In place of calculations or measurements, all entries below give a machine-learned model's estimate of what the named method would yield. Some random noise has been added.

Checked the estimated r2SCAN meta-GGA film-substrate work of separation (including relaxation, with the impurity remaining on the surface where it is more stable) for barium(110) on N-terminated Ti3AlN(001) (antiperovskite type) with aluminum impurities at 5.9e14 cm⁻² where the two meet (remark: not checked against measurements) and got 1.7 J/m2.
The energy of segregation (dopant at the optimal interface site minus dopant in the semiconductor) obtained with estimated r2SCAN meta-GGA for substitutional carbon on the Si site at the interface of silicon(001) with an overlayer of Ta2AlC (remark: an idealized interface) is about -1.25 eV.
The predicted interstitial detachment energy (cost of moving the added interstitial far from the cluster, all species neutral) for interstitial cobalt added to a monovacancy with four C substituted in its first shell in diamond cubic elemental silicon, using estimated HSE06 hybrid DFT, is 1.6 eV.
The estimated r2SCAN meta-GGA result for the solute segregation energy (energy with the dopant at its preferred interface site less that with it in the semiconductor) of an interstitial iron atom in the interfacial region of Ti2AlN/silicon(001) (remark: an idealized interface) is -2.9 eV.
At the estimated HSE06 hybrid DFT level, the pairing energy for neutral pair from neutral constituents (positive means attraction) for a vacancy of Si next to interstitial Al in zinc-blende SiGe (F-43m, an ordered alloy) is about 4.5 eV.
Estimated HSE06 hybrid DFT puts the binding energy (positive if they attract) (between neutral defects) for a Bi–Ru defect pair (Bi$_\text{N}$–Ru$_\text{N}$) in sinoite (Si$_{2}$N$_{2}$O) at about 1.60 eV.
[estimated HSE06 hybrid DFT] The pair binding energy for neutral defects (energy cost of separating the pair) for interstitial Na next to interstitial Ni in rutile TiO2 (P42/mnm) is about 0.5 eV.
The entry for the Ti-Nb pair (Ti_{i}–Nb_{i}) in germanium records the estimated HSE06 hybrid DFT binding energy of the complex for neutral pair from neutral constituents (> 0 is attractive) as 1.4 eV.
The value we adopt for the estimated r2SCAN meta-GGA interfacial work of separation (both surfaces relaxed, impurity retained by the one that binds it more strongly) of tin(100)/zinc tungstate (010) (wolframite type) with an amount of fluorine equivalent to 0.20 ML between film and substrate (remark: not checked against measurements) is 0.3 J/m2.
The estimated r2SCAN meta-GGA value of the relaxed film-substrate work of separation for gold(111)/Ti-terminated titanium diboride (0001) (aluminium diboride type) with zirconium at 0.14 monolayer coverage between film and substrate (remark: not checked against measurements) is about 4.1 J/m2.
